Estimated by a model fitted to DFT

formula & symmetry & system & method & result \\
\hline
Cu2O & Pn-3m & Cd on Cu's site next to interstitial Ni & surrogate HSE06 & charge-conserving binding energy for Cd_Cu(-1) + Ni_i(0) → Cd_Cu–Ni_i(-1) 0.34 eV \\
anatase TiO2 & - & C_Ti substitution paired with an extra, interstitial K atom & ML-HSE06 & binding energy (positive if they attract) (C_Ti(+1) + K_i(+1) → C_Ti–K_i(+2)) 0.55 eV \\